Predictions of a model fitted to DFT for known or invented materials:

Task: estimate the ML-r2SCAN result for a neutral In vacancy in Bi3InMo2O12 in P1 (In-rich).
Answer: formation energy 7.09 eV

Q: What does ML-r²SCAN+rVV10 give for C8H20N2O2S in C2/c?
A: The predicted band gap is 4.90 eV.

Task: estimate the ML-r2SCAN result for K2O6PuTl3 in C2/m.
Answer: bulk modulus 41.4 GPa

Task: estimate the ML-r²SCAN+rVV10 with HSE06 band edges result for HfS2(0001)/GaAs(111)B, fit 2.
Answer: valence offset (film less substrate) -1.58 eV

Q: What does ML-r2SCAN give for AlGe2AsO8 in C2 (remark: without LO-TO splitting)?
A: The highest zone-center phonon frequency is 1009 cm⁻¹.

Task: estimate the ML-r²SCAN+rVV10 result for CsNa2RbS2 in I4/mmm.
Answer: hole mass 2.12 m_e

Task: estimate the ML-RPBE result for the (331) surface of CdHgU2 in Fm-3m.
Answer: adsorption energy of H by RPBE -0.32 eV

Q: What does ML-HSE06 give for Cs2Na2Rb2S8TaV in P-1?
A: The predicted band gap is 2.46 eV.

Task: estimate the ML-r2SCAN result for glassy Te37Sb35Hf28 (remark: a learned potential made the glass).
Answer: static dielectric constant 26.2

Task: estimate the ML-r²SCAN with HSE06 band edges result for a Cr3Ge/O-terminated diamond(001) Schottky contact (remark: this method failed a lab check).
Answer: electron barrier 2.84 eV

Task: estimate the ML-HSE06 result for substitutional Ta on the Hf site (Ta_{Hf}) in hafnium disulphide in P63/mmc (remark: further charges may be stable).
Answer: transition level above valence band (+1/0) 1.29 eV

Task: estimate the ML-r2SCAN result for LiBiF4 in I41/a.
Answer: electronic permittivity 2.86

Task: estimate the ML-r2SCAN result for Ac2AsH2I in P-3m1.
Answer: mean electron effective mass 0.41 electron masses

Task: estimate the ML-r²SCAN+rVV10 result for Sr4Zn2Sb2S3 in Pmm2 (remark: without LO-TO splitting).
Answer: highest zone-center phonon frequency 291 cm⁻¹

Task: estimate the ML-r²SCAN with hybrid band edges result for amorphous Si0.8Nb0.2O2.1 on Si (remark: a learned potential made the glass; this method failed a lab check).
Answer: electron barrier 1.57 eV

Task: estimate the ML-r²SCAN+rVV10 with HSE06 band edges result for Ni(001) on top of Bi2O3(−101).
Answer: electron barrier 1.48 eV

Task: estimate the ML-r²SCAN+rVV10 result for I-4 ZnIn2Se4(001) on Fm-3m BaF2(110) (remark: this method failed a lab check).
Answer: work of separation 0.54 J/m²

Task: estimate the ML-r2SCAN result for a neutral La-site vacancy (V_{La}) in BiLaO4 in P2/c (La-rich).
Answer: formation energy 14.09 eV

Task: estimate the ML-HSE06 + SOC result for the In0.75Ga0.25As0.6875P0.3125/AlSb0.75As0.25 interface, coherently strained to (110)-oriented GaSb (remark: this method failed a lab check).
Answer: hole barrier from the first layer into the second -0.11 eV

Task: estimate the ML-r2SCAN result for Hf5Si3 on β-Ga2O3(100).
Answer: interface energy -2.23 J/m²

Q: What does ML-r²SCAN+rVV10 give for belloite (ClCuHO)?
A: The formation energy is -0.90 eV per atom.

Q: What does ML-r2SCAN give for Ca4CrRu3O12 in P-1?
A: The predicted band gap is 0.00 eV.

Task: estimate the ML-r²SCAN with HSE06 band edges result for a TiPt3/Si(111) Schottky contact, with segregated Be (remark: this method failed a lab check).
Answer: electron barrier 0.73 eV

Task: estimate the ML-r²SCAN+rVV10 result for CsLiGa2Te2Se2 in P21/m.
Answer: mean electron effective mass 0.43 electron masses